Estimates for ideal, clean interfaces

Formula & Method & Remark & Work of separation [J/m²] \\
\hline
La2O2S(01-11) (P-3m1) with a HfGe2(010) (Cmcm) overlayer & ML-estimated r²SCAN+rVV10 & this method failed a lab check: work of separation & 1 \\
CaF2(111) (Fm-3m) with a MgGeO3(11-1) (C2/c) overlayer & ML-estimated r²SCAN+rVV10 & - & 0.9 \\
R-3m CuGaO2(11-20) on Immm Li2PdO2(011) & ML-estimated r²SCAN+rVV10 & - & 1.5 \\
RuAl(110) on Ta-ended Ta2N(10−11) (ε-Fe2N structure) & ML-estimated r²SCAN+rVV10 & this method has passed no lab check, and failed one on pairs that react & 4.6 \\
Na3AgO2(001) (Ibam) with a BaSe(100) (Fm-3m) overlayer & ML-estimated r²SCAN+rVV10 & - & 0.6 \\
R-3c LaCuO3(11-20) on P-43m Cu3TaS4(110) & ML-estimated r²SCAN+rVV10 & this method failed a lab check: work of separation & 1.3 \\
R-3m Sb2Te3(0001) on Pnma LaInO3(110) & ML-estimated r²SCAN+rVV10 & - & 0.3 \\
ScPO4(110) (I41/amd) with a CsO(011) (Immm) overlayer & ML-estimated r²SCAN+rVV10 & - & 0.4 \\
Pnnm OsP2(001) on P63/mmc K3P(10-10) & ML-estimated r²SCAN+rVV10 & - & 1.1 \\
Cu2O(110) (Pn-3m) with a RbSmO2(10-14) (R-3m) overlayer & ML-estimated r²SCAN+rVV10 & - & 1.3 \\
SnO2(101) (P42/mnm) with a NbGe2(0001) (P6222) overlayer & ML-estimated r²SCAN+rVV10 & this method failed a lab check: work of separation & 2.2 \\
FeNi(100) (P4/mmm) with a MgCu2(110) (Fd-3m) overlayer & ML-estimated r²SCAN+rVV10 & - & 3.9 \\
Pnma Pt3Ge2(001) on P-3m1 MgI2(0001) & ML-estimated r²SCAN+rVV10 & this method failed a lab check: work of separation & 0.2 \\
NbN(100) (Fm-3m) with a Ni2In3(10-10) (P-3m1) overlayer & ML-estimated r²SCAN+rVV10 & - & 1.7 \\
BaS3(100) (P-421m) with a Ti2GaC(0001) (P63/mmc) overlayer & ML-estimated r²SCAN+rVV10 & this method failed a lab check: work of separation & 4.3 \\
Sr3As4(110) (Fdd2) with a ZnTe(100) (F-43m) overlayer & ML-estimated r²SCAN+rVV10 & - & 0.7 \\
F-43m ScPdSb(110) on Pn-3m SiC2N4(100) & ML-estimated r²SCAN+rVV10 & - & 1.3 \\
film of Os(0001) on tetragonal zirconia-type HfO2(001) & ML-estimated r²SCAN+rVV10 & this method failed a lab check: a work of adhesion's change between two substrates & 1.6 \\
film of Mg(0001) on brookite-type TiO2(001) & ML-estimated r²SCAN+rVV10 & this method failed a lab check: a work of adhesion's change between two substrates & 1.4 \\
W2B(001) (I4/mcm) with a Ho(10-10) (P63/mmc) overlayer & ML-estimated r²SCAN+rVV10 & - & 4.1 \\
CuAlS2(101) (I-42d) with an InGaN2(100) (Pmc21) [wurtzite (11-20)] overlayer & ML-estimated r²SCAN+rVV10 & - & 1.3 \\
TiSi2(001) (Fddd) with a ZrTe2(0001) (P-3m1) overlayer & ML-estimated r²SCAN+rVV10 & - & 0.8 \\
Rh2O3(001) (Pbcn) with a Sn(101) (I41/amd) overlayer & ML-estimated r²SCAN+rVV10 & this method failed a lab check: work of separation & 2.3 \\
Ca3SiO(100) (Pnma) with a ZrMo2(110) (Fd-3m) overlayer & ML-estimated r²SCAN+rVV10 & this method failed a lab check: work of separation & 1.7 \\
YH2(110) (Fm-3m) with a Ni3B(010) (Pnma) overlayer & ML-estimated r²SCAN+rVV10 & - & 2.9 \\
ThGe(100) (Fm-3m) with a CuSe2(010) (Pnnm) overlayer & ML-estimated r²SCAN+rVV10 & - & 1.6 \\
I4/mmm TiH2(101) on Pmmn Cu3Sn(100) & ML-estimated r²SCAN+rVV10 & - & 1.8 \\
Ca3PN(100) (Pm-3m) with a CaO2(001) (I4/mmm) overlayer & ML-estimated r²SCAN+rVV10 & - & 1.7 \\
NaCl(110) (Fm-3m) with a NbIr(100) (P4/mmm) overlayer & ML-estimated r²SCAN+rVV10 & this method failed a lab check: work of separation & 0.9 \\
RbGeI3(110) (Pm-3m) with a WC(11-20) (P-6m2) overlayer & ML-estimated r²SCAN+rVV10 & this method failed a lab check: work of separation & 1.2 \\
SrCN2(01-12) (R-3m) with a LaCuO3(11-20) (R-3c) overlayer & ML-estimated r²SCAN+rVV10 & this method failed a lab check: work of separation & 1.1 \\
As2Se3(010) (P21/c) with a KCl(110) (Fm-3m) overlayer & ML-estimated r²SCAN+rVV10 & - & 0.3 \\